Estimated by a model fitted to DFT

With ML-estimated HSE06, we obtain for the Mn_{i}-Cr_{i} complex in HfZrO4 (space group Pc) (chemically ordered alloy) a binding energy (positive if they attract) (Cr_i(+3) + Mn_i(+2) → Cr_i–Mn_i(+5)) of -0.49 eV. With ML-predicted HSE06, we obtain for the N_{i}-Sc_{Si} complex in low quartz (SiO2) a binding energy (positive if they attract) (Sc_Si(-1) + N_i(+1) → Sc_Si–N_i(0)) of 1.89 eV. Calculations on diffusion of silicon-site tungsten via silicon vacancies in fluorite-type CoSi2 with surrogate r²SCAN yield a migration barrier of 2.32 eV. Calculations on silver interstitial migration in polar orthorhombic HfO2 (2+ charge state) with ML-estimated r²SCAN yield a migration barrier of 1.69 eV. With estimated HSE06, we obtain for As on C's site next to interstitial K in C (space group Fd-3m) a binding energy (positive if they attract) (As_C(0) + K_i(+1) + e⁻ → As_C–K_i(0)) of 1.38 eV. Calculations on Mg on Sr's site next to Sc on Sr's site in tetragonal SrTiO3 (space group I4/mcm) with surrogate HSE06 yield a binding energy (positive if they attract) (between neutral defects) of -0.08 eV. Calculations on the Zn_{Ga}-Y_{Ga} complex in zinc-blende GaAs with ML-predicted HSE06 yield a binding energy (positive if they attract) (between neutral defects) of 0.03 eV. With surrogate HSE06, we obtain for the S_{C}-Be_{C} complex in 4H-SiC (remark: shallow levels aren't counted) a transition level above valence band (+1/0) of 0.75 eV. With estimated HSE06, we obtain for Sc on Y's site next to Zn on Y's site in cubic Y2O3 (space group Ia-3) a binding energy (positive if they attract) (Sc_Y(0) + Zn_Y(-3) → Sc_Y–Zn_Y(-3)) of 0.22 eV. With surrogate r²SCAN, we obtain for gold interstitial migration in zinc-blende GaP (1+ charge state) a migration barrier of 0.53 eV. With ML-r²SCAN, we obtain for nitrogen interstitial migration in wurtzite ZnO (3- charge state) a migration barrier of 1.69 eV. Calculations on the Ni_{i}-Ti_{Zn} complex in zinc-blende ZnS with ML-HSE06 (remark: shallow levels aren't counted) yield a transition level above valence band (+2/+1) of 1.26 eV. With ML-predicted HSE06, we obtain for the F_{O}-Ag_{Zr} complex in monoclinic ZrO2 (space group P21/c) (remark: shallow levels aren't counted) a transition level above valence band (-1/-2) of 1.71 eV. Calculations on the P_{As}-Ga_{As} complex in B3 AlAs with estimated HSE06 (remark: shallow levels aren't counted) yield a transition level below conduction band (-1/-2) of 0.62 eV. With ML-predicted r²SCAN, we obtain for tellurium interstitial migration in bixbyite In2O3 (neutral charge state) a migration barrier of 1.2 eV. Calculations on the Be_{i}-Va_{O} complex in β-Ga2O3 with surrogate HSE06 yield a binding energy (positive if they attract) (Fermi level at the conduction band's bottom) of 0.51 eV. Calculations on the Li_{i}-Si_{Ga} complex in hexagonal GaN with ML-estimated HSE06 yield a binding energy (positive if they attract) (Fermi level at mid-gap) of -0.5 eV. Calculations on the Li_{B}-B_{N} complex in hexagonal BN with ML-estimated HSE06 (remark: shallow levels aren't counted) yield a transition level below conduction band (+3/+2) of 5.01 eV. Calculations on the F_{i}-Y_{Zn} complex in InGaZnO4 (space group P2/m) (chemically ordered alloy) with ML-estimated HSE06 (remark: shallow levels aren't counted) yield a transition level above valence band (+1/0) of 0.53 eV. With ML-predicted HSE06, we obtain for F on Si's site next to interstitial F in diamond cubic Si (space group Fd-3m) a binding energy (positive if they attract) (F_Si(+1) + F_i(+1) → F_Si–F_i(+2)) of 2.63 eV. With estimated HSE06, we obtain for the Ni_{i}-Va_{S} complex in 2H-MoS2 (space group P63/mmc) (remark: shallow levels aren't counted) a transition level above valence band (+1/0) of 0.21 eV. Calculations on Co migration by the interstitial mechanism in Sc2O3 (space group Ia-3) (bixbyite, charge +2) with surrogate r²SCAN yield a migration barrier of 1.37 eV. Calculations on the K_{i}-Va_{Al} complex in w-AlN with estimated HSE06 (remark: shallow levels aren't counted) yield a transition level below conduction band (0/-1) of 3.75 eV. With surrogate HSE06, we obtain for the Mn_{i}-K_{Sn} complex in alpha-SnO (space group P4/nmm) a binding energy (positive if they attract) (K_Sn(-1) + Mn_i(+2) → K_Sn–Mn_i(+1)) of 0.66 eV.